Estimates for ideal, clean interfaces

compound & functional & remark & work of separation [J/m²] \\
\hline
film of orthorhombic Co2Si(001) on hexagonal Co(0001) & ML-estimated r2SCAN+rVV10 & - & 3.93 \\
film of cubic LuS(100) on cubic Ge(100) & ML-estimated r2SCAN+rVV10 & this method failed a lab check: work of separation & 1.46 \\
film of cubic VTc(111) on trigonal HfSe2(0001) & ML-estimated r2SCAN+rVV10 & this method failed a lab check: work of separation & 1.46 \\
film of hexagonal Hf(0001) on hexagonal Co(10-11) & ML-estimated r2SCAN+rVV10 & - & 4.72 \\
film of orthorhombic TiGe2(111) on trigonal Ti2O(0001) & ML-estimated r2SCAN+rVV10 & - & 3.7 \\
film of tetragonal Sn(100) on hexagonal AuSn(10-11) & ML-estimated r2SCAN+rVV10 & - & 1.27 \\
film of cubic Pt(111) on orthorhombic CuSe2(010) & ML-estimated r2SCAN+rVV10 & - & 2.01 \\
I4/m Nb5Te4(110) on Pm-3m HoTl(100) & ML-estimated r2SCAN+rVV10 & - & 1.79 \\
Pm-3m TaIr3(100) on Fm-3m SnTe(111) & ML-estimated r2SCAN+rVV10 & this method failed a lab check: work of separation & 2.17 \\
film of cubic PaIr3(100) on cubic CdSe(100) & ML-estimated r2SCAN+rVV10 & this method failed a lab check: work of separation & 2.11 \\
film of tetragonal TaMoN(001) on hexagonal VP(10-10) & ML-estimated r2SCAN+rVV10 & - & 1.48 \\
CuAu(101)/Mo-terminated Mo3Si(001) interface & ML-estimated r2SCAN+rVV10 & this method has passed no lab check, and failed one on pairs that react & 3.17 \\
Ag(111)/B-terminated ScB2(0001) interface & ML-estimated r2SCAN+rVV10 & this method has passed no lab check, and failed one on pairs that react & 2.86 \\
film of cubic V(111) on orthorhombic V2B3(111) & ML-estimated r2SCAN+rVV10 & - & 4.99 \\
film of cubic HoHg(111) on rhombohedral CaCO3(0001) & ML-estimated r2SCAN+rVV10 & this method failed a lab check: work of separation & 1.48 \\
Pnma NiSi(011) on I41md TaP(001) & ML-estimated r2SCAN+rVV10 & - & 4.35 \\
Immm Sr2PdO3(001) on Fm-3m HoN(100) & ML-estimated r2SCAN+rVV10 & - & 1.3 \\
film of tetragonal MnAl(201) on orthorhombic Cr3C2(100) & ML-estimated r2SCAN+rVV10 & - & 4.42 \\
film of cubic Pt(110) on rhombohedral Sr2NI(0001) & ML-estimated r2SCAN+rVV10 & this method failed a lab check: work of separation & 0.67 \\
film of orthorhombic Nb2C(100) on orthorhombic BaBr2(101) & ML-estimated r2SCAN+rVV10 & this method failed a lab check: work of separation & 1.15 \\
film of tetragonal Ba2ZnN2(001) on rhombohedral Ba2PCl(10-14) & ML-estimated r2SCAN+rVV10 & - & 0.62 \\
Im-3m Ta(110) on Cmcm HfTe5(021) & ML-estimated r2SCAN+rVV10 & - & 2.24 \\
film of hexagonal ThNi2(0001) on cubic HoMg(110) & ML-estimated r2SCAN+rVV10 & - & 3.23 \\
film of cubic SrMnO3(100) on tetragonal TmOI(001) & ML-estimated r2SCAN+rVV10 & - & 0.52 \\